Surrogate-model predictions

| crystal | method | remark | work of separation [J/m^2] |
|---|---|---|---|
| Rh(001) on ZrC(110) (rock salt structure) | estimated r2SCAN+rVV10 | this method has passed no lab check, and failed one on pairs that react | 5.2 |
| t-ZrO₂(101) covered by TiSi(001) | estimated r2SCAN+rVV10 | this method failed a lab check: work of separation | 1.9 |
| SrMg(111) covered by Na(100) | estimated r2SCAN+rVV10 | - | 0.7 |
| Au(001) coating on brookite-structured TiO₂(001) | estimated r2SCAN+rVV10 | this method failed a lab check: a work of adhesion's change between two substrates | 0.6 |
| Rb₂PtS₂(011) covered by Ti₂InN(0001) | estimated r2SCAN+rVV10 | this method failed a lab check: work of separation | 2 |
| RhF₃(101̄4) covered by Bi₂Ir₂O₇(100) | estimated r2SCAN+rVV10 | this method failed a lab check: work of separation | 1.8 |
| NbGa₃(001) covered by LaZn(110) | estimated r2SCAN+rVV10 | - | 2.4 |
| Im-3m Mo(110) on P6/mmm ZrB2(10-11) | estimated r2SCAN+rVV10 | - | 4.7 |
| P6/mmm VB2(10-12) on I4/mmm VNi3(101) | estimated r2SCAN+rVV10 | - | 4.9 |
| Ce(111) coating on Ti-terminated Ti₂AlC(0001) | estimated r2SCAN+rVV10 | this method has passed no lab check, and failed one on pairs that react | 3 |
| V₃Sn(100) covered by Gd₂BiO₂(001) | estimated r2SCAN+rVV10 | - | 2.8 |
| monoclinic HfO₂(101̄) covered by Pt₃Ge₂(100) | estimated r2SCAN+rVV10 | this method failed a lab check: work of separation | 1.1 |
| BiF₃(101) covered by hexagonal Co(101̄0) | estimated r2SCAN+rVV10 | this method failed a lab check: work of separation | 0.7 |
| Pm-3n Nb3Te(111) on P63/mmc CuS(0001) | estimated r2SCAN+rVV10 | - | 3.8 |
| CaHI(001) covered by Ir₂P(111) | estimated r2SCAN+rVV10 | this method failed a lab check: work of separation | 0.4 |
| P-31c Ti6O(0001) on Fm-3m Mg2Si(111) | estimated r2SCAN+rVV10 | this method failed a lab check: work of separation | 2.1 |
| Pb(111) on YB-ended YB2(11−21) (aluminium diboride structure) | estimated r2SCAN+rVV10 | this method has passed no lab check, and failed one on pairs that react | 1.3 |
| PbBr₂(001) covered by V₃B₄(112) | estimated r2SCAN+rVV10 | this method failed a lab check: work of separation | 0.7 |
| Pm-3n Mo3Si(100) on Fm-3m HoS(100) | estimated r2SCAN+rVV10 | - | 2.1 |
| P42/mnm MoO2(101) on P3121 GeO2(10-10) | estimated r2SCAN+rVV10 | this method failed a lab check: work of separation | 3.3 |
| LuRh₂(110) covered by Cu(111) | estimated r2SCAN+rVV10 | - | 3.3 |
| P63/mmc Ta2AlC(0001) on Fd-3m LaRh2(100) | estimated r2SCAN+rVV10 | - | 4.5 |
| Im-3m Cs(110) on Pnma Pd3B(001) | estimated r2SCAN+rVV10 | - | 1.2 |
| TaO₂(101) covered by PdHg(110) | estimated r2SCAN+rVV10 | - | 1.5 |